Neural-network predictions for known or invented materials (not calculations):

compound & space group & case & theory & remark & acceptor ionization energy (0/-1) [eV] \\
\hline
O$_{9}$Sc$_{4}$Sr$_{3}$ & #166 & scandium antisite on the strontium site (ScSr) & ML-HSE06 & further charges may be stable & 4.81 \\
ScAlCO & P63mc & N on O's site & ML-HSE06 & further charges may be stable & 0.07 \\
BaO$_{11}$Ta$_{2}$V$_{2}$ & #166 & titanium substituting for vanadium (Ti$_{\mathrm{V}}$) & ML-HSE06 & further charges may be stable & 0.95 \\
MgO$_{4}$Se & #63 & rhodium substituting for magnesium (RhMg) & ML-HSE06 & further charges may be stable & 4.78 \\
Cl$_{3}$Li$_{6}$N & #72 & chlorine self-interstitial (Cl$_{\mathrm{i}}$) & ML-HSE06 & further charges may be stable & 1.31 \\
AsCu$_{4}$KS$_{4}$ & #4 & copper vacancy (VCu) & ML-r²SCAN with HSE06 band edges & further charges may be stable & 0.12 \\
Ca$_{5}$Ga$_{2}$Sb$_{6}$ & #55 & tin substituting for antimony (SnSb) & ML-r²SCAN+rVV10 with HSE06 band edges & further charges may be stable & 0.12 \\
OS$_{2}$Y$_{2}$ & #14 & magnesium substituting for yttrium (MgY) & ML-DD-RSH-CAM & further charges may be stable & 0.54 \\
B$_{2}$Ba$_{2}$FeO$_{11}$Y$_{4}$ & #2 & silicon substituting for boron (SiB) & ML-r²SCAN with HSE06 band edges & further charges may be stable & 1.71 \\
CSi & #186 & aluminum substituting for silicon (AlSi) & ML-r²SCAN & further charges may be stable & 0.31 \\
LaSe2 & P21/c & F on Se's site & ML-HSE06 & further charges may be stable & 0.16 \\
Cs$_{3}$PaS$_{6}$Sn$_{2}$ & #12 & arsenic substituting for sulfur (AsS) & ML-HSE06 & further charges may be stable & 0.47 \\
CuInS$_{4}$Si & #82 & copper vacancy (VCu) & ML-DD-RSH-CAM & further charges may be stable & 0.72 \\
AgAlHg$_{2}$Te$_{4}$ & #121 & magnesium substituting for aluminum (MgAl) & ML-HSE06 & further charges may be stable & 0.03 \\
Y3GaS6 & Cmc21 & Zr on Y's site & ML-HSE06 & further charges may be stable & 2.68 \\
AsOSbSr$_{4}$ & #107 & lithium substituting for strontium (LiSr) & ML-DD-RSH-CAM & further charges may be stable & 0.09 \\
BPS4 & I222 & Be on B's site & ML-HSE06 & further charges may be stable & 0.62 \\
Ca5Sn2As6 & Pbam & V on Sn's site & ML-r²SCAN+rVV10 with HSE06 band edges & further charges may be stable & 0.43 \\
CuGeO$_{7}$Y$_{3}$ & #173 & magnesium substituting for yttrium (MgY) & ML-HSE06 & further charges may be stable & 0.74 \\
Ba$_{4}$Fe$_{3}$O$_{13}$PbZr & #1 & carbon substituting for oxygen (CO) & ML-r²SCAN with HSE06 band edges & further charges may be stable & 1.43 \\
CdGeRb$_{2}$S$_{2}$Se$_{2}$ & #42 & phosphorus substituting for sulfur (PS) & ML-r²SCAN with HSE06 band edges & further charges may be stable & 1.51 \\
GaSb & #216 & tellurium substituting for antimony (TeSb) & ML-HSE06 & further charges may be stable & 1.11 \\
AcAs$_{3}$O$_{9}$ & #11 & arsenic antisite on the actinium site (AsAc) & ML-DD-RSH-CAM & further charges may be stable & 5.15 \\
PbHfF6 & Cmme & Pb on F's site & ML-HSE06 & further charges may be stable & 4.56 \\
As$_{2}$K$_{2}$N$_{3}$Na$_{3}$Zn$_{5}$ & #38 & nitrogen vacancy (VN) & ML-HSE06 & further charges may be stable & 1.44 \\
GeSe$_{2}$ & #122 & antimony substituting for selenium (SbSe) & ML-r²SCAN+rVV10 with HSE06 band edges & further charges may be stable & 1.33 \\
chalcopyrite GeMgSb$_{2}$ & - & tin substituting for antimony (SnSb) & ML-HSE06 & further charges may be stable & 0.29 \\
C$_{13}$H$_{18}$N$_{4}$O$_{3}$S & #2 & nitrogen self-interstitial (N$_{\mathrm{i}}$) & ML-HSE06 & further charges may be stable & 2.47 \\
Ir2Ga2SeS3 & C2 & Fe on Ga's site & ML-r²SCAN with HSE06 band edges & further charges may be stable & 0.75 \\
ordered GaAs$_{0.5}$P$_{0.5}$ & #115 & sulfur substituting for phosphorus (SP) & ML-r²SCAN with HSE06 band edges & further charges may be stable & 1.82 \\
ordered Ga$_{0.5}$Al$_{0.5}$N & #156 & carbon substituting for nitrogen (CN) & ML-HSE06 & further charges may be stable & 1.20 \\